Properties predicted by machine learning for real and hypothetical materials:

Crystal  Theory  Result
cubic NaBr(100)/trigonal La₂O₂S(0001), coincidence cell 3  ML-r2SCAN+rVV10 with HSE06 band edges  E_v(NaBr) - E_v(La₂O₂S) -1.0 eV
Fm-3m Mg2Si(110) on Fmmm Cs2P3(111)  ML-r2SCAN+rVV10 with HSE06 band edges  E_v(Mg₂Si) - E_v(Cs₂P₃) 0.5 eV
monoclinic ZnV₂O₆(101̄)/cubic KBr(100)  ML-r2SCAN+rVV10 with HSE06 band edges  E_v(ZnV₂O₆) - E_v(KBr) -1.2 eV
tetragonal InGaAs₂(100) [zincblende (110)]/hexagonal MoSe₂(0001)  ML-r2SCAN+rVV10 with HSE06 band edges  E_v(InGaAs₂) - E_v(MoSe₂) 0.4 eV
orthorhombic Ag₂SiO₃(001)/tetragonal KAlF₄(001)  ML-r2SCAN+rVV10 with HSE06 band edges  E_v(Ag₂SiO₃) - E_v(KAlF₄) 3.5 eV
cubic ZnSe(100)/orthorhombic AgCuS(010)  ML-r2SCAN+rVV10 with HSE06 band edges  E_v(ZnSe) - E_v(AgCuS) -0.6 eV
P42/mnm SnO2(110) on Imm2 SrSi6N8(110)  ML-r2SCAN+rVV10 with HSE06 band edges  E_v(SnO₂) - E_v(SrSi₆N₈) -1.8 eV
tetragonal HgCdTe₂(100) [zincblende (110)]/cubic Si(100), coincidence cell 3  ML-r2SCAN+rVV10 with HSE06 band edges  E_v(HgCdTe₂) - E_v(Si) -0.2 eV